Estimates for ideal, clean interfaces

## ZnSe2(110)/cubic ZrO2(110) stack
surrogate r2SCAN+rVV10 results
work of separation: 0.8 J m⁻²

## GaAs(110)/B6As(10-11) stack
surrogate r2SCAN+rVV10 results
work of separation: 1.8 J m⁻²

## Sb2Te2Se(0001)/BiOF(001) stack
surrogate r2SCAN+rVV10 results
work of separation: 0.3 J m⁻²

## NbIr3(100)/Ni(110) stack
surrogate r2SCAN+rVV10 results
work of separation: 4.9 J m⁻²

## RbDyO2(0001)/trigonal La2O3(01-11) stack
surrogate r2SCAN+rVV10 results
work of separation: 0.2 J m⁻²

## Li(110)/CaMg2N2(0001) stack
surrogate r2SCAN+rVV10 results
remark: this method failed a lab check: work of separation
work of separation: 0.7 J m⁻²

## Cu2SnTe3(010)/ScSb(100) stack
surrogate r2SCAN+rVV10 results
work of separation: 0.5 J m⁻²

## Ru(10-11)/Y5Si3(10-10) stack
surrogate r2SCAN+rVV10 results
work of separation: 4.6 J m⁻²